Surrogate-model predictions

Within ML-estimated r2SCAN+rVV10, P63/mcm Sc5Si3(10-10) on P-3m1 La2O2S(01-11) (remark: this method failed a lab check: work of separation) is found to have a work of separation (WoS) of 1.54 J/m^2.
Within ML-estimated r2SCAN+rVV10, Fe(110) on a CaWO4(112) (scheelite structure) substrate (remark: this method failed a lab check: a work of adhesion's change between two substrates) is found to have an interfacial cleavage energy of 1.09 J/m^2.
cubic NiAl(111) on an orthorhombic Y3Ge4(001) substrate was studied in ML-estimated r2SCAN+rVV10, where its work of separation (WoS) equals 2.71 J/m^2.
orthorhombic CoGe2(110) on a hexagonal GaS(0001) substrate was studied in ML-estimated r2SCAN+rVV10 (remark: this method failed a lab check: work of separation), where its work of separation (WoS) equals 0.64 J/m^2.
Within ML-estimated r2SCAN+rVV10, Fm-3m SrTe(100) on Pnma Sr2Sn(100) is found to have a work of separation (WoS) of 0.49 J/m^2.
tetragonal Bi2O2Se(103) on an antifluorite Na2O(110) substrate was studied in ML-estimated r2SCAN+rVV10, where its work of separation (WoS) equals 0.99 J/m^2.
orthorhombic BaZnF4(110) on a monoclinic LaTaO4(001) substrate was studied in ML-estimated r2SCAN+rVV10, where its work of separation (WoS) equals 1.79 J/m^2.
Within ML-estimated r2SCAN+rVV10, tetragonal Hf2Si(001) on a tetragonal Co2B(101) substrate is found to have a work of separation (WoS) of 4.9 J/m^2.
tetragonal K2PdCl4(111) on a tetragonal RbAlF4(100) substrate was studied in ML-estimated r2SCAN+rVV10, where its work of separation (WoS) equals 0.36 J/m^2.
TiSi2(111) [Fddd] on a cubic HoTl(110) substrate was studied in ML-estimated r2SCAN+rVV10, where its work of separation (WoS) equals 2.25 J/m^2.
L12 VIr3(100) on a tetragonal KGa3(112) substrate was studied in ML-estimated r2SCAN+rVV10 (remark: this method failed a lab check: work of separation), where its work of separation (WoS) equals 3.65 J/m^2.
P63/mmc Ru(0001) on R-3m BaSiF6(11-20) was studied in ML-estimated r2SCAN+rVV10 (remark: this method failed a lab check: work of separation), where its work of separation (WoS) equals 0.41 J/m^2.
Within ML-estimated r2SCAN+rVV10, orthorhombic ScGe(001) on a tetragonal TiAl(110) substrate is found to have a work of separation (WoS) of 2.39 J/m^2.
Pnma SrRuO3(100) on Pm-3m LaCd(110) was studied in ML-estimated r2SCAN+rVV10, where its work of separation (WoS) equals 3.71 J/m^2.
Ti(0001) on Mg-ended MgB2(0001) (aluminium diboride structure) was studied in ML-estimated r2SCAN+rVV10 (remark: this method has passed no lab check, and failed one on pairs that react), where its interfacial cleavage energy equals 2.72 J/m^2.
tetragonal Nb4N5(001) on an orthorhombic Ag2BaSnS4(001) substrate was studied in ML-estimated r2SCAN+rVV10 (remark: this method failed a lab check: work of separation), where its work of separation (WoS) equals 0.96 J/m^2.
Within ML-estimated r2SCAN+rVV10, fcc Rh(111) on a trigonal ZrSe2(0001) substrate (remark: this method failed a lab check: work of separation) is found to have a work of separation (WoS) of 1.49 J/m^2.
Within ML-estimated r2SCAN+rVV10, Co(0001) on a SrHfO3(001) (orthorhombic perovskite structure) substrate (remark: this method failed a lab check: a work of adhesion's change between two substrates) is found to have an interfacial cleavage energy of 1.55 J/m^2.
Within ML-estimated r2SCAN+rVV10, MoSi2-type TaNi2(112) on a hexagonal Hf(0001) substrate is found to have a work of separation (WoS) of 4.77 J/m^2.
cubic Mg2Sn(111) on a rhombohedral NaBiO3(0001) substrate was studied in ML-estimated r2SCAN+rVV10, where its work of separation (WoS) equals 2.16 J/m^2.
Within ML-estimated r2SCAN+rVV10, fcc Al(100) on a CsCl-type PrCd(111) substrate is found to have a work of separation (WoS) of 1.85 J/m^2.
Within ML-estimated r2SCAN+rVV10, pyrochlore Bi2Ru2O7(111) on an orthorhombic Y4C5(010) substrate is found to have a work of separation (WoS) of 3.66 J/m^2.
Within ML-estimated r2SCAN+rVV10, fcc Au(110) on a cubic PtAl(100) substrate is found to have a work of separation (WoS) of 2.47 J/m^2.
In(101) on a Ti2N(111) (anti-rutile structure) substrate was studied in ML-estimated r2SCAN+rVV10 (remark: this method has passed no lab check, and failed one on pairs that react), where its interfacial cleavage energy equals 1.85 J/m^2.